# Estimates from a network trained on simulations for real and hypothetical materials

We ran ML-r2SCAN on melt-quenched amorphous S-Sb-Ti (27 at.% Sb and 24 at.% Ti, balance S) (remark: a learned potential made the glass) and found that its εs is 25.8.
We ran ML-r2SCAN on La₂Sc₂Ca (I4/mmm) and found that its plasma frequency is 2.28 eV.
We ran ML-r2SCAN with HSE06's shift on melt-quenched amorphous bismuth strontium hafnium oxide (Sr/(Bi+Sr+Hf) = 0.34, Hf/(Bi+Sr+Hf) = 0.1) (remark: a learned potential made the glass; this method failed a lab check) and found that its predicted Eg (Tauc) is 3.21 eV.
When ZrAgGe2 (P4/nmm) is calculated with ML-r2SCAN, the average linear thermal expansion coefficient at 300 K is 12.9 ×10⁻⁶ K⁻¹.
We ran ML-r2SCAN on melt-quenched amorphous aluminum titanium oxide (Al₀.₈₄Ti₀.₁₆O₁.₅₈) (remark: a learned potential made the glass) and found that its εs is 10.8.
When CdMg₄Te₅ (P3m1) is calculated with ML-HSE06, the predicted band-gap energy is 2.49 eV.
When a film of tetragonal Pb₂ZrTiO₆(100) [perovskite (110)] on cubic InP(110) is calculated with ML-r2SCAN+rVV10 (remark: this method failed a lab check), the ideal work of separation (W_sep) is 1.13 J m-2.
We ran ML-r2SCAN on crystalline Ti₃ZrN₄ on a ZrO₂ substrate, with 2 interfacial O atoms per nm² (remark: a learned potential made the glass; this method failed a lab check) and found that its effective workfunction Φ_eff is 3.92 eV.
We ran ML-r2SCAN on an amorphous SiO₂/HfO₂ stack with a layer of molybdenum oxide (remark: a learned potential made the glass; this method failed a lab check; the HfO2 is largely crystalline) and found that its ΔVT is -0.245 V.
We ran ML-HSE06 on ZrRb₄O₄ (P-1) and found that its predicted band-gap energy is 4.13 eV.
We ran ML-r2SCAN on the (110) surface plane of Ti₄O₅ (I4₁/amd) and found that its surface energy per unit area is 1.10 J m-2.
We ran ML-r2SCAN on a film of LaPd₃ on AlN(10-10) and found that its interfacial energy σ is 1.59 J m-2.
We ran ML-r2SCAN on melt-quenched amorphous SiYON (22.2 at.% Si, 18.2 at.% Y, 35.8 at.% O and 23.9 at.% N) (remark: a learned potential made the glass) and found that its formation energy E_f is -2.54 eV per atom.
We ran ML-r2SCAN on Ni₉Sb₂As (P4/mmm) and found that its plasma frequency is 3.67 eV.
We ran ML-r2SCAN on BaCa17In4IrRh2 (Pmm2) and found that its formation energy per atom is -0.36 eV per atom.
When Y2Zn3ReTeO11 (P63/mmc) is calculated with ML-r2SCAN, the optical permittivity ε_opt is 4.87.
When V₂PdRa₂O₈ (C2/m) is calculated with ML-r2SCAN, the optical permittivity ε_opt is 3.90.
We ran ML-HSE06 with spin-orbit coupling where it matters, averaged at 300 K, over all directions on Mg₂Zn₂Se₃S (C2) and found that its avg. mh* at the HSE06 level is 0.89 m0.
When Se₂GeNi₃ (P4/mmm) is calculated with ML-r2SCAN, the shear modulus G is 25.7 GPa.
When Br incorporated on the S sublattice (Br_S) in SnZnBaS₄ (Fdd2) is calculated with ML-r2SCAN+rVV10 with HSE06 band edges (remark: further charges may be stable), the (0/-) level relative to the valence band maximum is 2.30 eV.
We ran ML-r2SCAN+U+rVV10 on KNaCoBr4 (P21/m) and found that its predicted band-gap energy is 3.25 eV.
We ran ML-r2SCAN+U on Ag₆Cu₂InK₃O₁₈ (P1) and found that its shear modulus G is 21.7 GPa.
We ran ML-HSE06 on C on As's site in ScAsS3 (Pnma) (remark: further charges may be stable) and found that its (0/-) level relative to the valence band maximum is 0.69 eV.
We ran ML-r2SCAN on melt-quenched amorphous zirconium barium boron oxide (Ba/(Zr+Ba+B) = 0.28, B/(Zr+Ba+B) = 0.13) (remark: a learned potential made the glass) and found that its εs is 17.4.